compound, space group, system, functional, remark, result
potassium hexafluorosilicate (111) grown on CaGeN2(100), -, -, ML-r²SCAN+rVV10 with HSE06 band edges, -, valence band discontinuity ΔE_v (positive if higher in K2SiF6) -5.24 eV
amorphous As11Ge1Se88, -, -, ML-r²SCAN, a learned potential made the glass, static relative permittivity ε_r 8.8
BaLa2NiO5, I4/mcm, -, ML-r²SCAN, -, E_form -2.96 eV/atom
KBaNb2O6F, Imma, -, ML-r²SCAN, -, electronic contribution to the dielectric constant from r2SCAN 4.02
MnSiO3, Pbcn, -, ML-r²SCAN+U, -, effective mass of holes 10.9 m0
Li2TlCl2F8, P2_1/c, -, ML-r²SCAN, -, effective mass of holes 15.3 m0
YCo3 on AlN(000-1), -, -, ML-r²SCAN, -, interfacial energy 1.76 J m⁻²
single-layer bismuth telluride contacted by vanadium disulfide, -, -, ML-r²SCAN+rVV10 with HSE06 band edges, this method failed a lab check, n-SBH 0.26 eV
a-Al0.51Si0.33Sr0.16Ox, -, -, ML-r²SCAN, a learned potential made the glass, energy of formation per atom -3.12 eV/atom
SrCu2SiO4, I-42m, -, ML-r²SCAN, -, shear elastic modulus 34.6 GPa
Pd3Ir2Au7, Fmmm, -, ML-r²SCAN, -, estimated bandgap 0.00 eV
ReAl, P4/mmm, (101) surface, ML-r²SCAN, -, electron work function 4.87 eV